Machine-learning estimates, not calculations

Q: What does estimated r2SCAN+rVV10 give for cubic rubidium hexachlorostannate (110) covered by cubic cobalt aluminide (110) (remark: this method failed a lab check: work of separation)?
A: The work of separation is 0.79 J/m^2.

Task: estimate the estimated r2SCAN+rVV10 result for hexagonal beryllium oxide (10$\bar{1}$0) covered by hexagonal zinc oxide (10$\bar{1}$0).
Answer: work of separation 0.91 J/m^2

Task: estimate the estimated r2SCAN+rVV10 result for cubic lanthanum nitride (100) covered by monoclinic Hf$_2$Te(001) (remark: this method failed a lab check: work of separation).
Answer: work of separation 1.51 J/m^2

Q: What does estimated r2SCAN+rVV10 give for monoclinic Cu$_2$SiS$_3$(010) covered by monoclinic tantalum triselenide (001) (remark: this method failed a lab check: work of separation)?
A: The work of separation is 0.51 J/m^2.